Machine-learning estimates, not calculations

[ML-r2SCAN+rVV10] orthorhombic SiS2(010)/trigonal CaMg2Bi2(0001) interface: work of separation = 0.24 J/m²
[ML-r2SCAN+rVV10] α-Ti3SiC2(0001)/monoclinic Nb6C5(11-1) interface: work of separation = 4.05 J/m²
[ML-r2SCAN+rVV10] Hf(0001)/YB-terminated YB2(11−21) interface (remark: this method has passed no lab check, and failed one on pairs that react): work of separation = 3.67 J/m²
[ML-r2SCAN+rVV10] tetragonal AlInP2(100) [zincblende (110)]/β-Mg2Si(110) interface: work of separation = 1.13 J/m²
[ML-r2SCAN+rVV10] orthorhombic NiSi(001)/cubic V3Si(100) interface: work of separation = 3.88 J/m²
[ML-r2SCAN+rVV10] tetragonal NbP(001)/L12 Ni3Si(110) interface: work of separation = 5.3 J/m²
[ML-r2SCAN+rVV10] cubic Laves phase HfMo2(110)/tetragonal YSi2(001) interface: work of separation = 4.14 J/m²
[ML-r2SCAN+rVV10] Fm-3m Ca(100) on Pm-3m Pd3Sn(110): work of separation = 3.09 J/m²